ML-DFT (r2SCAN) gives Sr2IrPtSi4 (Amm2) an incompressibility of 98 GPa.